Machine-learning estimates, not calculations

At the ML-hybrid DFT (HSE06) level, the complex formed by a vanadium interstitial defect and a C interstitial defect in A-La2O3 shows a pairing energy ((C_i–vanadium_i)^+1 from C_i^0 + vanadium_i^+1, positive means attraction) of 1.48 eV. At the ML-predicted HSE06 level, a complex of Mg occupying one Ga site and one C atom in place of a host Ga atom at nearest-neighbour separation in monoclinic Ga2O3 shows a binding energy of the +2 complex of 0.72 eV. According to surrogate HSE06, substitutional Fe on the B site directly beside a single B vacancy in BN [F-43m] has a binding energy for Fe_B(+1) + v_B(0) → Fe_B–v_B(+1) of 1.54 eV. At the ML-estimated HSE06 level, Ca in place of one Ge atom paired with substitutional P on the Ge sublattice in α-quartz GeO2 [P3121] shows a pair binding energy (Ca_Ge(0) + P_Ge(+1) → Ca_Ge–P_Ge(+1)) of 1.05 eV.